| Compound | Method | Remark | Work of adhesion (lesser of the work of separation and twice the metal surface energy) [J/m²] |
|---|---|---|---|
| Sc(0001) deposited on aluminium diboride-structured ScB2(10−11) | ML-r²SCAN+rVV10 | this method failed a lab check | 3.13 |
| TiAl(101) deposited on ZrO2-ended cubic perovskite-structured BaZrO3(001) | ML-r²SCAN+rVV10 | this method failed a lab check | 1.46 |
| Au(001) on NbB(010) (CrB structure) | ML-r²SCAN+rVV10 | this method failed a lab check | 2.80 |
| V(110) deposited on Zr-ended orthorhombic perovskite-structured CaZrO3(010) | ML-r²SCAN+rVV10 | this method failed a lab check | 2.32 |
| Pt(001) on WO3(−101) (monoclinic tungsten trioxide structure) | ML-r²SCAN+rVV10 | this method failed a lab check | 0.63 |
| TiAl(101) on MoB(110) (α-MoB structure) | ML-r²SCAN+rVV10 | this method failed a lab check | 3.95 |
| Pt(111) deposited on B-ended aluminium diboride-structured ZrB2(0001) | ML-r²SCAN+rVV10 | this method failed a lab check | 4.21 |
| Au(001) on Ti-ended Ti2GaC(0001) (211 MAX structure) | ML-r²SCAN+rVV10 | this method failed a lab check | 2.74 |
| Rh(111) deposited on V-ended aluminium diboride-structured VB2(0001) | ML-r²SCAN+rVV10 | this method failed a lab check | 5.5 |
| Fe(110) on LaB6(111) (calcium hexaboride structure) | ML-r²SCAN+rVV10 | this method failed a lab check | 2.98 |
| Ca(111) on LiTaO3(10−10) (lithium niobate structure) | ML-r²SCAN+rVV10 | this method failed a lab check | 1.09 |
| Rh(111) on Mo2N(001) (anti-anatase structure) | ML-r²SCAN+rVV10 | this method failed a lab check | 4.22 |
| Sn(100) deposited on β-NaFeO2-structured LiGaO2(100) | ML-r²SCAN+rVV10 | this method failed a lab check | 1.08 |
| Cu3Au(111) deposited on N-ended ε-Fe2N-structured Ta2N(−12−11) | ML-r²SCAN+rVV10 | this method failed a lab check | 2.79 |
| Sr(111) deposited on cubic perovskite-structured KTaO3(110) | ML-r²SCAN+rVV10 | this method failed a lab check | 0.85 |
| Fe(110) on Al-ended Nb2AlC(0001) (211 MAX structure) | ML-r²SCAN+rVV10 | this method failed a lab check | 4.06 |
| Ir(111) on VB(111) (CrB structure) | ML-r²SCAN+rVV10 | this method failed a lab check | 5.3 |
| Mo(110) on C(0001) (graphite structure) | ML-r²SCAN+rVV10 | this method failed a lab check | 0.97 |
| V(110) deposited on ruthenium diboride-structured OsB2(110) | ML-r²SCAN+rVV10 | this method failed a lab check | 5.6 |
| Sb(0001) deposited on ζ-Fe2N-structured W2C(111) | ML-r²SCAN+rVV10 | this method failed a lab check | 0.60 |
| Mo(110) on Pt2Si(100) (ThH2 structure) | ML-r²SCAN+rVV10 | this method failed a lab check | 4.34 |
| RuAl(110) on MgTiO3(0001) (ilmenite structure) | ML-r²SCAN+rVV10 | this method failed a lab check | 1.03 |
| Ir(111) on B-ended Ta2B(001) (CuAl2 structure) | ML-r²SCAN+rVV10 | this method failed a lab check | 5.4 |
| Mo(110) deposited on B-ended aluminium diboride-structured NbB2(0001) | ML-r²SCAN+rVV10 | this method failed a lab check | 5.5 |
| Zn(0001) deposited on C-ended ζ-Fe2N-structured W2C(110) | ML-r²SCAN+rVV10 | this method failed a lab check | 1.14 |
| Ta(110) deposited on CrB-structured TaB(111) | ML-r²SCAN+rVV10 | this method failed a lab check | 5.2 |
| V(110) deposited on Ga2O3(01−12) (corundum type) | ML-r²SCAN+rVV10 | this method failed a lab check | 3.31 |
| Fe(110) deposited on molybdenum disilicide-structured WSi2(101) | ML-r²SCAN+rVV10 | this method failed a lab check | 4.22 |
| Y(0001) on CoSi2(111) (fluorite structure) | ML-r²SCAN+rVV10 | this method failed a lab check | 2.44 |
| AgMg(110) deposited on delafossite-structured PtCoO2(11−20) | ML-r²SCAN+rVV10 | this method failed a lab check | 2.21 |
| Pd(111) deposited on rock salt-structured HfN(001) | ML-r²SCAN+rVV10 | this method failed a lab check | 3.81 |
| CuZn(110) deposited on shcherbinaite-structured V2O5(001) | ML-r²SCAN+rVV10 | this method failed a lab check | 0.93 |